However they are worded, all statements below give machine-learned estimates of the named method's results, not calculations or measurements. Some random noise has been added.

Based on estimated HSE06, the neutral complex binding energy for interstitial Mn next to an extra Nb atom between lattice sites in SiGe, ordered as zinc blende (the real alloy is random) is estimated at 1.1 eV.
The estimated HSE06 result for the neutral binding energy (referenced to the two isolated neutral defects, positive if pairing is favoured) of Ta occupying one Ge site and the Zn_Ge substitutional defect on neighbouring sites in Ge (Fd-3m) is 0.70 eV.
Evaluating the pair stabilization energy (energy saved by combining two neutral defects into a neutral complex) for Si containing a single Ni interstitial and the Y-on-Si substitution as nearest neighbours with estimated HSE06 gives 1.73 eV.
Result for Ge (Fd-3m) containing an extra Fe atom between lattice sites attached to a vacancy whose nearest neighbours include two Sn (remark: all defects neutral), estimated HSE06 level, stepwise interstitial binding energy: 2.4 eV.
The table lists the estimated HSE06 pair dissociation energy (energy needed to split the neutral pair into isolated neutral defects) for the nearest-neighbour pair of a single Na interstitial and the P-on-Si substitution in silicon as 0.5 eV.
The table lists the estimated HSE06 neutral binding energy (referenced to the two isolated neutral defects, positive if pairing is favoured) for the first-neighbour pair formed by the Zn_i defect and an interstitial S atom in SiGe, ordered as zinc blende (the real alloy is random) as 1.24 eV.
As for a vacant site bordered by one B and two S in substitutional positions in germanium, the cluster binding energy (isolated neutral vacancy and dopants minus the neutral cluster) with estimated HSE06 comes out at 4.7 eV.
Checked the estimated HSE06 pair binding strength (energy by which the neutral pair lies below its separate neutral constituents) for SiGe, ordered as zinc blende (the real alloy is random) with substitutional Co on the Si site sitting right next to C occupying one Ge site and got 1.0 eV.
